Machine-learning estimates, not calculations

Calculations on P-6m2 WC(10-10) on P-3m1 AgScSe2(10-10) with ML-estimated r²SCAN+rVV10 (remark: this method failed a lab check: work of separation) yield a work of separation of 1.36 J/m^2.
Calculations on P63/mmc MoTe2(0001) on Pnma SrCaSi(001) with ML-estimated r²SCAN+rVV10 yield a work of separation of 0.68 J/m^2.
Calculations on Ag (001) in contact with RuO2 (110) (rutile type) with ML-estimated r²SCAN+rVV10 (remark: this method has passed no lab check, and failed one on pairs that react) yield a work of separation of 1.53 J/m^2.
With ML-estimated r²SCAN+rVV10, we obtain for Fm-3m Pb(111) on Fm-3m LiCl(100) (remark: this method failed a lab check: work of separation) a work of separation of 0.28 J/m^2.